{"compound": "tetragonal CuPdC4", "space_group": "I-4", "method": "ML-r2SCAN meta-GGA", "R at λ = 633 nm [%]": 39}
{"compound": "La2Ag3Cu4Sn", "space_group": "P-4m2", "method": "ML-r2SCAN meta-GGA", "R at λ = 633 nm [%]": 64}
{"compound": "IrGaNi", "space_group": "Fdd2", "method": "ML-r2SCAN meta-GGA", "R at λ = 633 nm [%]": 58}
{"compound": "tetragonal Ba5Hg4", "space_group": "I4/mmm", "method": "ML-r2SCAN meta-GGA", "R at λ = 633 nm [%]": 63}
{"compound": "triclinic BaCaRh", "space_group": "P-1", "method": "ML-r2SCAN+rVV10", "R at λ = 633 nm [%]": 47}
{"compound": "tetragonal La2ScAu3Si4", "space_group": "P-4m2", "method": "ML-r2SCAN meta-GGA", "R at λ = 633 nm [%]": 51}
{"compound": "tetragonal Ca5Ag2Si", "space_group": "I4/mcm", "method": "ML-r2SCAN meta-GGA", "R at λ = 633 nm [%]": 57}
{"compound": "InCu2Sn", "space_group": "C2/m", "method": "ML-r2SCAN meta-GGA", "R at λ = 633 nm [%]": 75}
{"compound": "trigonal La8Al2Pt", "space_group": "P-3m1", "method": "ML-r2SCAN meta-GGA", "R at λ = 633 nm [%]": 65}
{"compound": "orthorhombic SrCu3Ga", "space_group": "Imma", "method": "ML-r2SCAN meta-GGA", "R at λ = 633 nm [%]": 67}
{"compound": "tetragonal AlHf2Ir9", "space_group": "P4/mmm", "method": "ML-r2SCAN meta-GGA", "R at λ = 633 nm [%]": 55}
{"compound": "trigonal Ti4V2Cu3P3", "space_group": "P3m1", "method": "ML-r2SCAN meta-GGA", "R at λ = 633 nm [%]": 53}
{"compound": "monoclinic BaRh2SnPb", "space_group": "P2_1/m", "method": "ML-r2SCAN+rVV10", "R at λ = 633 nm [%]": 56}
{"compound": "Ti3VRu2", "space_group": "I4mm", "method": "ML-r2SCAN meta-GGA", "R at λ = 633 nm [%]": 58}
{"compound": "orthorhombic Ca2Ga2Bi2Sb", "space_group": "Pmmn", "method": "ML-r2SCAN+rVV10", "R at λ = 633 nm [%]": 57}
{"compound": "Zn5Mn6", "space_group": "Immm", "method": "ML-r2SCAN meta-GGA", "R at λ = 633 nm [%]": 55}
{"compound": "orthorhombic Ca2RuRhGe2", "space_group": "Pmc2_1", "method": "ML-r2SCAN meta-GGA", "R at λ = 633 nm [%]": 50}
{"compound": "La12TaAsC8", "space_group": "I4mm", "method": "ML-r2SCAN meta-GGA", "R at λ = 633 nm [%]": 42}
{"compound": "ScAu2Ag3", "space_group": "C2/m", "method": "ML-r2SCAN meta-GGA", "R at λ = 633 nm [%]": 59}
{"compound": "monoclinic InPdAu6O16", "space_group": "Cm", "method": "ML-r2SCAN+rVV10", "R at λ = 633 nm [%]": 28}
{"compound": "monoclinic Nb3V10As5Ir2", "space_group": "C2", "method": "ML-r2SCAN meta-GGA", "R at λ = 633 nm [%]": 59}
{"compound": "Ni4Sn3GePt4", "space_group": "P-1", "method": "ML-r2SCAN meta-GGA", "R at λ = 633 nm [%]": 57}
{"compound": "triclinic BaCoSb2", "space_group": "P1", "method": "ML-r2SCAN+rVV10", "R at λ = 633 nm [%]": 44}
{"compound": "tetragonal TiCu4Zn8", "space_group": "I4/mmm", "method": "ML-r2SCAN meta-GGA", "R at λ = 633 nm [%]": 62}
{"compound": "trigonal Ca6Al5Ni10", "space_group": "P-31m", "method": "ML-r2SCAN meta-GGA", "R at λ = 633 nm [%]": 58}
{"compound": "Sc4GeAsPSe", "space_group": "P63/mmc", "method": "ML-r2SCAN meta-GGA", "R at λ = 633 nm [%]": 40}
{"compound": "tetragonal RbTl2Sn2", "space_group": "I4/mmm", "method": "ML-r2SCAN+rVV10", "R at λ = 633 nm [%]": 57}
{"compound": "monoclinic Y3PtSi3", "space_group": "C2/m", "method": "ML-r2SCAN meta-GGA", "R at λ = 633 nm [%]": 42}
{"compound": "trigonal Ca3Pd", "space_group": "P-31m", "method": "ML-r2SCAN meta-GGA", "R at λ = 633 nm [%]": 71}
{"compound": "MgHf4SbN2", "space_group": "P-6m2", "method": "ML-r2SCAN meta-GGA", "R at λ = 633 nm [%]": 55}
{"compound": "hexagonal ScZn2", "space_group": "P6_3/mmc", "method": "ML-r2SCAN meta-GGA", "R at λ = 633 nm [%]": 60}
{"compound": "orthorhombic Sc4ZnGeAu2", "space_group": "Imm2", "method": "ML-r2SCAN meta-GGA", "R at λ = 633 nm [%]": 47}